Estimates from a network trained on simulations (not first-principles results):

We ran ML-HSE06 hybrid DFT on Na4Ag2Hg3I12 in I-4, #82 and found that its estimated band-gap energy is 2.43 eV. When Y8Ag5Ge2Te3As4S6 in Cm, #8 is calculated with ML-HSE06 hybrid DFT, the estimated band-gap energy is 0.00 eV. When LiInW2O8 in P2/c is calculated with ML-r2SCAN meta-GGA, the clamped-ion dielectric permittivity ε(∞) is 4.34. We ran ML-r2SCAN meta-GGA on MnCe2S6 in Fmm2, #42 and found that its ΔEf is -1.59 eV atom⁻¹.